# Values estimated by a neural network for real and hypothetical materials (not calculations)

Formula & Symmetry & Functional & ε(0) \\
\hline
Te3SO8 & P-1 & ML-r2SCAN and r2SCAN+rVV10 & 18 \\